Estimates for ideal, clean interfaces

compound & theory & remark & result \\
\hline
trigonal Zr$_{5}$Te$_{6}$ (10$\bar{1}$0) on a trigonal Ge$_{2}$As$_{2}$Te$_{5}$ (0001) substrate & ML-r2SCAN+rVV10 & this method failed a lab check: work of separation & work of separation (WoS) 0.37 J/m² \\
tetragonal Hf$_{2}$Si (001) on a β-Mn-type Mo$_{3}$Al$_{2}$C (100) substrate & ML-r2SCAN+rVV10 & - & work of separation (WoS) 5.2 J/m² \\
orthorhombic YGe (001) on a rhombohedral RbLuSe$_{2}$ (0001) substrate & ML-r2SCAN+rVV10 & this method failed a lab check: work of separation & work of separation (WoS) 0.2 J/m² \\
C49 ZrSi$_{2}$ (001) on a trigonal Er$_{2}$O$_{2}$Se (0001) substrate & ML-r2SCAN+rVV10 & this method failed a lab check: work of separation & work of separation (WoS) 1.45 J/m² \\
orthorhombic CrB (010) on a tetragonal BaTiO$_{3}$ (110) substrate & ML-r2SCAN+rVV10 & this method failed a lab check: work of separation & work of separation (WoS) 1.74 J/m² \\
P63/mmc BN(0001) on P-3m1 MgAl2C2(10-11) & ML-r2SCAN+rVV10 & - & work of separation (WoS) 0.36 J/m² \\
Pm-3m MgPd(110) on Fm-3m Co2MnSi(110) & ML-r2SCAN+rVV10 & - & work of separation (WoS) 3.2 J/m² \\
tetragonal TiAl (101) on a monoclinic In$_{2}$Ge$_{2}$O$_{7}$ (010) substrate & ML-r2SCAN+rVV10 & this method failed a lab check: work of separation & work of separation (WoS) 2.26 J/m² \\
P4/nmm LaSF(001) on F-43m TiNiSn(100) & ML-r2SCAN+rVV10 & - & work of separation (WoS) 2.13 J/m² \\
orthorhombic SrNbO$_{3}$ (101) on a tetragonal BiOCl (001) substrate & ML-r2SCAN+rVV10 & this method failed a lab check: work of separation & work of separation (WoS) 1.2 J/m² \\
cubic BaSnO$_{3}$ (110) on a cubic Cu$_{3}$TaSe$_{4}$ (110) substrate & ML-r2SCAN+rVV10 & - & work of separation (WoS) 1.02 J/m² \\
P63/mmc Zr3Al3C5(0001) on Fm-3m Al(110) & ML-r2SCAN+rVV10 & - & work of separation (WoS) 1.91 J/m² \\
B2 TiTc (110) on an α-MoB (001) substrate & ML-r2SCAN+rVV10 & - & work of separation (WoS) 5.49 J/m² \\
tetragonal Zr$_{2}$Si (001) on a cubic TiW (100) [bcc (100)] substrate & ML-r2SCAN+rVV10 & - & work of separation (WoS) 4.61 J/m² \\
cubic ZrRh$_{3}$ (111) on a fcc Au (100) substrate & ML-r2SCAN+rVV10 & - & work of separation (WoS) 3.42 J/m² \\
Chevrel-phase Mo$_{3}$Te$_{4}$ (10$\bar{1}$1) on a tetragonal Nb$_{5}$Si$_{3}$ (100) substrate & ML-r2SCAN+rVV10 & - & work of separation (WoS) 1.91 J/m² \\
tetragonal CsAgO (101) on a cubic ScPtSb (110) substrate & ML-r2SCAN+rVV10 & - & work of separation (WoS) 0.88 J/m² \\
hexagonal Mg (0001) on a cubic CoSi$_{2}$ (110) substrate & ML-r2SCAN+rVV10 & - & work of separation (WoS) 2.21 J/m² \\
film of Re (0001) on FeSi-type CoSi (001) & ML-r2SCAN+rVV10 & this method has passed no lab check, and failed one on pairs that react & interfacial cleavage energy 4.3 J/m² \\
hexagonal MoS$_{2}$ (0001) on a SiC (111)A [F$\bar{4}$3m] substrate & ML-r2SCAN+rVV10 & - & work of separation (WoS) 1.13 J/m² \\
fcc Au (111) on a trigonal Ti$_{6}$O (0001) substrate & ML-r2SCAN+rVV10 & - & work of separation (WoS) 4.66 J/m² \\
Immm V3B4(112) on P63/mmc PtSb(10-11) & ML-r2SCAN+rVV10 & - & work of separation (WoS) 2.93 J/m² \\
L10 NbIr (100) on a cubic TiRu (111) substrate & ML-r2SCAN+rVV10 & - & work of separation (WoS) 5.29 J/m² \\
fcc Cu (110) on a trigonal Ti$_{3}$O (10$\bar{1}$0) substrate & ML-r2SCAN+rVV10 & - & work of separation (WoS) 3.75 J/m² \\